Estimates, from a fitted model

Each compound, then its ML-estimated bandgap [eV]
CsDySF2 (Cmcm): 4.5
BaNa₂V₄O₁₂: 2.8
Ca₂PtN₂: 0.8
SnGa2S6Pb: 2.1
K2ReH2.25F6.75: 3.2
Cd0.9Cu0.1O: 2.2
HfS₀.₇Se₁.₃: 1.4
CaCuP2Se7: 1.9
Mn₂AsSbS₅: 1.6
Ca₅V₂O₁₀: 3.2
NaSmSe2: 2.9
LaGd₇O₁₂: 5.6
MnBi₀.₂S₀.₈: 1.6
Lu1.95Er0.05FeS4: 1.7
Mg0.2Mn0.8SiN2: 3.7
Mg₃In₂Se₆: 2.4
KTlMnS2: 2.0
SrCo0.4Fe0.6S2 (P4/nmm): 0.9
Zn0.92Ga0.08Sb0.05Se0.95: 2.2
Cs₅SnAs₃: 0.8
Y₂Pt₂O₇: 2.0
Pd₀.₀₈Zn₁.₉₂GeO₄: 4.2
NdHo₃Cu₂S₈: 1.7
V4GeSe6S2: 0.33
BaVNO₂: 2.0
Li₆AsS₅Cl (F4̄3m, no. 216): 2.9
InTe₂: 0.9
Ge₀.₀₇TePb₀.₉₃: 0.30
Pt₀.₁₂Bi₁.₈₈Pb₃O₆ (Cmcm, no. 63): 2.3
Ba₂Zn₀.₂B₂S₄.₁₆Se₁.₀₄: 3.2
Ba₀.₁₆Ca₁.₈₄CuO₂Cl₂: 2.1
ScSb₂IO₅: 2.5